Cu₂BeSiSe₄ in I4̄, no. 82, diffusion of interstitial Si, ion charge: 2, path: the easiest / ML-r²SCAN+rVV10 on a learned potential's paths / diffusion energy barrier 0.77 eV
AgGaSe₂ in I4̄2d, no. 122, diffusion of interstitial Ag, ion charge: 1, path: the easiest / ML-HSE06 on a learned potential's paths / diffusion energy barrier 0.04 eV
Fe₄C₅ in Pbam, no. 55, V_Fe migration, path: the easiest / ML-r²SCAN on a learned potential's paths / diffusion energy barrier 1.91 eV
Co₂Si in I4/mmm, no. 139, diffusion of interstitial Co, path: the easiest / ML-r²SCAN on a learned potential's paths / diffusion energy barrier 0.44 eV
Pb₄SnTi₃O₁₂ in I4mm, no. 107, V_Pb migration, ion charge: 2, path: the easiest / ML-r²SCAN on a learned potential's paths / diffusion energy barrier 2.86 eV
Gd₂Si₂O₇ in Fd3̄m, no. 227, V_O migration, ion charge: -2, path: the easiest / ML-HSE06 on a learned potential's paths / diffusion energy barrier 0.63 eV
Ba₂P₅O₉ in P4/mmm, no. 123, V_O migration, path: the easiest / ML-r²SCAN on a learned potential's paths / diffusion energy barrier 0.84 eV
Sm₂Sn₂O₇ in P2₁/c, no. 14, diffusion of interstitial O, ion charge: 1, path: the easiest / ML-r²SCAN on a learned potential's paths / diffusion energy barrier 1.23 eV